Calculated results with some random noise added

formula & space group & system & method & remark & result \\
\hline
bixbyite In2O3 & - & Zn on In's site next to Zn on In's site & approximate HSE06 & the host may rearrange around Zn_In–Zn_In(+2); the host may rearrange around Zn_In–Zn_In(+1) & ε(+2/+1) − E_V 0.4 eV \\
monoclinic ZrO2 & - & V_O defect and a single Ge atom replacing Zr on neighbouring sites & approximate HSE06 & - & ε(0/-1) − E_V 4.4 eV \\
Hf0.5Zr0.5O2 in hafnia's polar orthorhombic form, with Hf and Zr in alternate (001) planes & - & vacancy on the O sublattice immediately neighbouring substitutional La on the Hf site & approximate HSE06 & - & transition level above valence band (-1/-2) 5.02 eV \\
monoclinic HfO2 & P21/c & single O interstitial in the first coordination shell of O at an interstitial site & approximate HSE06 & - & transition level above valence band (+2/+1) 1.28 eV \\
silicon & - & Au_Si-C_Si pair & approximate HSE06 & - & transition level above valence band (+1/0) 0.2 eV \\
wurtzite GaN & P63mc & nearest-neighbor pair of Cd on the Ga site and substitutional C on the N sublattice & approximate HSE06 & - & transition level above valence band (-1/-2) 2.66 eV \\
zinc-blende InP & - & one H atom in an interstitial position and one Si atom in place of a host In atom side by side & approximate HSE06 & - & transition level above valence band (+2/0) 0.38 eV \\
beta-Ga2O3 & C2/m & Ga monovacancy directly beside one Hf atom in place of a host Ga atom & approximate HSE06 & Hf_Ga–v_Ga can rearrange into a lower defect & 0/-2 level, VBM-referenced 1.7 eV \\